| Compound | Space group | Case | Method | Remark | Result |
|---|---|---|---|---|---|
| PdAs2/ZnO(0001) contact | - | - | ML-r2SCAN | - | interfacial energy γ 1.47 J m-2 |
| Al0.5625Ga0.4375As0.75P0.25/InAlP (50% In) heterojunction, pseudomorphic on GaAs(001) | - | - | ML-HSE06 + spin-orbit coupling | this method failed a lab check | ΔE_v (Al0.5625Ga0.4375As0.75P0.25 relative to In0.5Al0.5P) 0.38 eV |
| amorphous Ti0.7La0.3O1.59N0.18 on 4H-SiC | - | - | ML-r2SCAN with hybrid band edges | a learned potential made the glass; this method failed a lab check | ΔE_c (Ti0.7La0.3O1.59N0.18 relative to 4H-SiC) -0.44 eV |
| TiIn2CaO6 | R3, #146 | - | ML-r2SCAN | without LO-TO splitting | highest-frequency Γ mode without LO–TO splitting 660 cm^-1 |
| a-Al0.47Hf0.41Ta0.12O1.825 | - | - | ML-r2SCAN+rVV10 | a learned potential made the glass | density 6.89 g cm⁻³ |
| MgKAs | P4/nmm, #129 | - | ML-HSE06 | - | electronic contribution to the dielectric constant 5.91 |
| NbNiSr2O6 | I4/m, #87 | (101) surface plane | ML-r2SCAN | - | electron work function 4.33 eV |
| TiGeF6 | P-1, #2 | - | ML-HSE06 | - | electronic contribution to the dielectric constant 2.64 |
| Na3Y3B4O12 | P6_3mc, #186 | (10-10) surface plane | ML-r2SCAN+rVV10 | - | surface energy per unit area 1.14 J m-2 |
| CaPt2Zn | Immm | - | ML-r2SCAN | - | shear modulus 44.1 GPa |
| Ga5Fe4Au4 | I4/m, #87 | - | ML-r2SCAN | - | predicted bandgap 0.00 eV |
| TaTl2CsO4 | Imm2, #44 | - | ML-r2SCAN | - | electronic contribution to the dielectric constant 3.67 |